All results below come from a machine-learned surrogate that estimates what the named method would give; none is a calculation or measurement. Some random noise has been added.

As for the Ni_Ga–Si_Ga center in zincblende GaSb (F-43m, No. 216), the binding energy E_b (neutral pair from neutral constituents, energy released on pairing) with ML-estimated DFT-HSE06 comes out at about 0.72 eV.
For substitutional Ta on the Si site neighboring interstitial B in hafnon (HfO$_4$Si), the pairing energy for neutral defects (positive means attraction) expected from ML-estimated DFT-HSE06 is about 0.8 eV.
Result for Mg incorporated on the Sr sublattice next to interstitial O (Mg_Sr–O_i) in antiferrodistortive SrTiO3, ML-estimated DFT-HSE06 level, pair binding energy (positive = bound) for neutral defects: about 0.8 eV.
For the binding energy (positive if they attract) (between neutral defects) for a fluorine–platinum defect pair (F_Te–Pt_Zn) in cubic zinc telluride, the ML-estimated DFT-HSE06 value is about 1.14 eV.
Entry for a substitutional indium impurity at the hafnium site next to nickel at an interstitial site (In_{Hf}–Ni_{i}) in zircon-type HfSiO4: ML-estimated DFT-HSE06 binding energy Eb for neutral defects (isolated defects minus complex) = about 5.6 eV.
Result for B on Zr's site next to Ti on Zr's site in monoclinic ZrO2 (P21/c), ML-estimated DFT-HSE06 level, Eb (positive = bound) for neutral defects: 0.75 eV.
The short answer is that the ML-estimated DFT-HSE06 binding energy (positive if they attract) (between neutral defects) for the (C(Zr)–Ag(Zr)) defect complex in tetragonal ZrSiO4 (#141) is 1.60 eV.
Note that the ML-estimated DFT-HSE06 pairing energy (neutral defects, positive if bound) for a vacancy of S next to interstitial Ag in 2H-WS2 (P63/mmc) is about 2.74 eV.
Q: What is the ML-estimated DFT-HSE06 binding energy (positive if they attract) (between neutral defects) for the V_P-Al_i complex in zinc-blende InP (F-43m, cubic)? A: 2.3 eV.
Turning to the aluminum–copper complex (Alᵢ–Cuᵢ) in rutile SnO₂, the ML-estimated DFT-HSE06 binding energy Eb (neutral pair from neutral constituents, isolated defects minus complex) amounts to about -0.08 eV.
The predicted complex binding energy (neutral pair from neutral constituents, positive means attraction) for the complex formed by Bi on the O site and interstitial Nb in cuprite Cu₂O, using ML-estimated DFT-HSE06, is about 1.0 eV.
In ML-estimated DFT-HSE06, the binding energy (positive if they attract) (between neutral defects) associated with Sb on Si's site next to Se on C's site in 3C-SiC (F-43m) is 0.3 eV.
Checked the ML-estimated DFT-HSE06 E_b for neutral defects (energy cost of separating the pair) for a vacancy of N next to Au on Ga's site in wurtzite GaN (P63mc) and got 5.4 eV.
The ML-estimated DFT-HSE06 association energy (neutral pair from neutral constituents, positive = bound) for Co on Ce's site next to Sb on O's site in ceria (CeO2) (Fm-3m) is 5.7 eV.
For reference, the ML-estimated DFT-HSE06 association energy (neutral defects, positive if bound) for a pair made of sodium at an interstitial site and a substitutional selenium impurity at the arsenic site in zinc blende BAs is 0.6 eV.
The ML-estimated DFT-HSE06 functional places the E_bind (neutral defects, isolated defects minus complex) for an As(S)-C(S) pair in 2H-tungsten disulphide (P6₃/mmc) at 1.0 eV.
In the case of Ni incorporated on the Ge sublattice neighboring Sb incorporated on the Ge sublattice (NiGe–SbGe) in tetragonal germanium oxide, the binding energy Eb for neutral pair from neutral constituents (energy released on pairing) from ML-estimated DFT-HSE06 is 3.1 eV.
